formula; symmetry; system; functional; remark; result
hexagonal La₄Si₅Sn₃; P6̄m2; -; ML-DFT-r2SCAN; -; states at the Fermi level 0.51 per eV per atom
trigonal IMoO₆Pa; P3̄1c; -; ML-DFT-HSE06; -; predicted least direct gap 1.4 eV
rhombohedral B₁₂Cs₃H₁₂I; R3̄m; -; ML-DFT-r2SCAN; -; distance to the next conduction band 0.5 eV
tetragonal MgO₆Sb₂; P4₂/mnm; F at the O position, growth conditions most conducive to defect formation; ML-r2SCAN with HSE06 band edges; further charges may be stable; formation energy with Fermi level at valence band top (charge 0) 1.2 eV